Estimates, from a fitted model

Columns: ML-estimated thermal conductivity k [W/(m K)]; ML-estimated melting temperature [kelvins]; ML-estimated compression modulus [gigapascals]; ML-estimated Debye temperature θ_D [K]; ML-estimated enthalpy of formation [eV/atom]
KBr0.3I0.7: 1.90, 943, 13.2, 140, -1.80
RbCaCl3: 1.56, 1032, 23.7, 230, -2.62
Be0.04Zn0.06Cd0.06Hg0.84Se: 0.61, 997, 54, 150, -0.30
KTl2I3: 0.342, 661, 14.1, 100, -0.94
Y2Bi3As5: 6.8, 1031, 62, 200, -0.59
CrAs2: 6.4, 1324, 121, 430, -0.22
Sr4ErB3O10: 1.56, 1804, 81, 410, -3.25
Cl2Ir4O5: 13.1, 1357, 96, 250, -0.66
TbCuCl2O: 1.08, 1117, 51, 240, -2.30
Ca3Ta2MnF18: 1.43, 1000, 55, 320, -3.67
Ga5AlAs6: 11.8, 1428, 75, 340, -0.45
NdSb2O: 9.1, 1448, 66, 230, -1.70
SnCl4 (P2_1/c, no. 14): 1.15, 281, 7.6, 130, -1.08
AgCsI2: 0.262, 702, 13.6, 99, -1.07
BaCo(CO3)2: 2.50, 1273, 68, 380, -2.02
LaP2SbO: 2.39, 1365, 64, 280, -1.56
TaInSnTe7: 0.68, 992, 25.7, 150, -0.31
Rb0.1K0.9Cl (Fm-3m, no. 225): 3.28, 968, 17.8, 220, -2.26
CuAsLaO (P4/nmm, no. 129): 2.51, 1756, 96, 310, -1.95
Cd2Si: 7.4, 854, 63, 270, 0.02
AgIn5S7.85Se0.15: 2.42, 1311, 66, 240, -0.68
K6Mn5Ga3O12: 2.89, 1446, 68, 370, -2.04
Ag2AsO4Br (C2/c, no. 15): 0.79, 832, 53, 190, -0.76
Sm2Bi3Br3O6: 1.07, 1319, 61, 240, -2.16